Output of a DFT surrogate (not calculations)

1. LaS/Ge(111) metal-semiconductor junction: ML-r²SCAN with HSE06 band edges (remark: this method failed a lab check) Schottky barrier Φn 0.59 eV
2. Zr₃Co/ZnO(0001̄) metal-semiconductor junction: ML-r²SCAN with HSE06 band edges (remark: this method failed a lab check) Schottky barrier Φn -0.11 eV
3. PtZn on CdTe(001): ML-r²SCAN with HSE06 band edges (remark: this method failed a lab check) Schottky barrier Φn 0.34 eV
4. La on c-BN(001): ML-r²SCAN with HSE06 band edges (remark: this method failed a lab check) Schottky barrier Φn 3.59 eV
5. Re3B on InAlAs2(001): ML-r²SCAN with HSE06 band edges (remark: this method failed a lab check) Schottky barrier Φn 0.61 eV
6. Ru on 4H-SiC(000-1): ML-r²SCAN with HSE06 band edges (remark: this method failed a lab check) Schottky barrier Φn 1.24 eV
7. Hf2Ga on c-BN(001): ML-r²SCAN with HSE06 band edges (remark: this method failed a lab check) Schottky barrier Φn 3.03 eV
8. LaH2 on In2AsP(110): ML-r²SCAN with HSE06 band edges (remark: this method failed a lab check) Schottky barrier Φn -0.28 eV
9. ScCu₂Ga/InAs(001) metal-semiconductor junction: ML-r²SCAN with HSE06 band edges (remark: this method failed a lab check) Schottky barrier Φn -0.65 eV
10. NbCr2 on Si(110): ML-r²SCAN with HSE06 band edges (remark: this method failed a lab check) Schottky barrier Φn 0.42 eV
11. Pt₇Cu/6H-SiC(0001̄) metal-semiconductor junction: ML-r²SCAN with HSE06 band edges (remark: this method failed a lab check) Schottky barrier Φn 0.86 eV
12. AuZn/AlGaN₂(0001̄) metal-semiconductor junction: ML-r²SCAN with HSE06 band edges (remark: this method failed a lab check) Schottky barrier Φn 2.60 eV
13. HfGe₂/GaN(0001) metal-semiconductor junction: ML-r²SCAN with HSE06 band edges (remark: this method failed a lab check) Schottky barrier Φn 0.43 eV
14. Nb₅Sb₄/AlGaAs₂(001) metal-semiconductor junction: ML-r²SCAN with HSE06 band edges (remark: this method failed a lab check) Schottky barrier Φn 0.96 eV
15. NiSi₂/c-BN(001) metal-semiconductor junction: ML-r²SCAN with HSE06 band edges (remark: this method failed a lab check) Schottky barrier Φn 3.08 eV
16. RhSn₂/ZnO(101̄0) metal-semiconductor junction: ML-r²SCAN with HSE06 band edges (remark: this method failed a lab check) Schottky barrier Φn 0.01 eV
17. Sc2Pt on 3C-SiC(001): ML-r²SCAN with HSE06 band edges (remark: this method failed a lab check) Schottky barrier Φn 0.29 eV
18. ScPt₃/CdTe(001) metal-semiconductor junction: ML-r²SCAN with HSE06 band edges (remark: this method failed a lab check) Schottky barrier Φn 0.46 eV
19. VP/Cd₂SeTe(110) metal-semiconductor junction: ML-r²SCAN with HSE06 band edges (remark: this method failed a lab check) Schottky barrier Φn -0.04 eV
20. Be on O-terminated diamond(001): ML-r²SCAN with HSE06 band edges (remark: this method failed a lab check) Schottky barrier Φn 2.65 eV
21. YSb on diamond(001): ML-r²SCAN with HSE06 band edges (remark: this method failed a lab check) Schottky barrier Φn 4.37 eV
22. GdSi/3C-SiC(001) metal-semiconductor junction: ML-r²SCAN with HSE06 band edges (remark: this method failed a lab check; 4f levels left out) Schottky barrier Φn 0.46 eV
23. ScSn2 on β-Ga2O3(010): ML-r²SCAN with HSE06 band edges (remark: this method failed a lab check) Schottky barrier Φn 0.03 eV
24. Nb₃Au/AlGaN₂(0001) metal-semiconductor junction: ML-r²SCAN with HSE06 band edges (remark: this method failed a lab check) Schottky barrier Φn 1.03 eV